Machine-learning estimates, not calculations

estimated r2SCAN predicts that As migration by the interstitial mechanism in Cu2O in Pn-3m (cuprite, charge +1) has a migration barrier of 0.6 eV.
surrogate HSE06 predicts that In on Ga's site next to Ta on Ga's site in zinc-blende GaAs in F-43m (remark: shallow levels aren't counted) has a transition level above valence band (+1/0) of 0.94 eV.
ML-HSE06 gives the Mn_i defect and one F atom in place of a host O atom side by side in monoclinic ZrO2 an energy released by the reaction F_O(+1) + Mn_i(+1) → F_O–Mn_i(+2) of -0.13 eV.
ML-HSE06 gives Li on the Ga sublattice as a nearest neighbour of a single Sn atom replacing Ga in wurtzite GaN a neutral-state association energy of 3.23 eV.
ML-HSE06 gives the Zn interstitial and the C-on-O substitution side by side in wurtzite ZnO a binding energy of the pair in charge state +2 of 0.71 eV.
estimated HSE06 predicts that Zn on Sc's site next to interstitial Be in cubic Sc2O3 (remark: shallow levels aren't counted) has a +1/-1 charge-state transition energy above the VBM of 4.7 eV.
ML-estimated HSE06 gives a vacant Hf site immediately neighbouring the As-on-Hf substitution in ferroelectric orthorhombic HfO2 (remark: shallow levels aren't counted) a thermodynamic charge transition level (0/-1) from the valence band of 1.68 eV.
ML-HSE06 gives a single Sc atom replacing Si and the Al_Si substitutional defect on neighbouring sites in diamond cubic Si in Fd-3m (remark: shallow levels aren't counted) a +1/0 charge-state transition energy above the VBM of 0.11 eV.
ML-estimated HSE06 gives As on the C site paired with a C vacancy in charge state -1 in 3C-SiC an activation energy for migration of 4.42 eV.
estimated HSE06 gives a K_Ge substitution paired with a Fe_i interstitial in rutile GeO2 in P42/mnm (remark: shallow levels aren't counted) a 0/-1 thermodynamic level (from VBM) of 1.65 eV.
surrogate HSE06 predicts that substitutional hafnium on the indium sublattice next to zirconium replacing an indium atom in zinc-blende InP has a Fermi-level-dependent binding energy at mid-gap of -0.29 eV.
surrogate r2SCAN gives the Se interstitial in charge state -2 in wurtzite AlN a migration barrier of 1.34 eV.
ML-estimated HSE06 gives Nb_Mg with a neighbouring V_Mg in the -2 charge state in MgO in Fm-3m (rock-salt) an activation energy for migration of 2.66 eV.
ML-HSE06 predicts that the C_O-Cr_i complex in hexagonal La2O3 (remark: shallow levels aren't counted) has a 0/-1 thermodynamic level (from VBM) of 3.74 eV.
ML-estimated HSE06 gives Ru occupying one C site as a nearest neighbour of one In atom in place of a host C atom in diamond a pair binding energy at total charge +2 of 2.33 eV.
surrogate HSE06 predicts that the Re_Ca-Si_Ca pair in fluorite CaF2 has a binding energy (positive if they attract) (Re_Ca(+1) + Si_Ca(0) → Re_Ca–Si_Ca(+1)) of 1.45 eV.